# Output of a DFT surrogate for known or invented materials (not first-principles results)

Task: estimate the ML-r2SCAN+rVV10 result for SmSeI [R-3m] (remark: 4f levels left out).
Answer: estimated direct gap Eg,dir with spin-orbit coupling included 2.73 eV

Task: estimate the ML-HSE06 result for Sr2AlTaS6 [C2/m].
Answer: estimated direct gap Eg,dir with spin-orbit coupling included 1.43 eV

Task: estimate the ML-HSE06 result for ZnMn3S4 [P-43m, cubic].
Answer: estimated direct gap Eg,dir with spin-orbit coupling included 3.36 eV

Task: estimate the ML-r2SCAN result for Na4PtSiO6 [C2].
Answer: estimated direct gap Eg,dir with spin-orbit coupling included 2.69 eV